{"compound": "amorphous Zr26Si20S29Te25", "method": "ML-r2SCAN with HSE06's shift", "remark": "a learned potential made the glass; this method failed a lab check", "estimated band gap energy by the Tauc method [eV]": 1.51}
{"compound": "non-crystalline 86SiO2·3.6Ta2O5·6.2TiO2·4.1HfO2", "method": "ML-r2SCAN with HSE06's shift", "remark": "a learned potential made the glass; this method failed a lab check", "estimated band gap energy by the Tauc method [eV]": 5.13}